Machine-learning estimates, not calculations

When YGe(111)/Mo$_2$GaC(0001) is calculated with ML-r²SCAN+rVV10, the W$_{sep}$ is 3.6 J/m^2.

We ran ML-r²SCAN+rVV10 on ZrSi$_2$(010)/MgTe(10-10) (remark: this method failed a lab check: work of separation) and found that its W$_{sep}$ is 1.1 J/m^2.

When Pm-3m RuAl(100) on P4/nmm ZrS(001) is calculated with ML-r²SCAN+rVV10, the W$_{sep}$ is 3.2 J/m^2.

When BeSiN$_2$(010)/ZrGeO$_4$(001) is calculated with ML-r²SCAN+rVV10, the W$_{sep}$ is 3 J/m^2.

We ran ML-r²SCAN+rVV10 on ZrN(100)/Rh(111) and found that its W$_{sep}$ is 3.6 J/m^2.

When Ni$_3$Si(100)/AgCuS(010) is calculated with ML-r²SCAN+rVV10 (remark: this method failed a lab check: work of separation), the W$_{sep}$ is 3.1 J/m^2.

When Sc$_3$InN(111)/CoSi(111) is calculated with ML-r²SCAN+rVV10, the W$_{sep}$ is 4.2 J/m^2.

We ran ML-r²SCAN+rVV10 on R-3m RbTmS2(10-14) on P-3m1 SrMg2As2(0001) and found that its W$_{sep}$ is 0.8 J/m^2.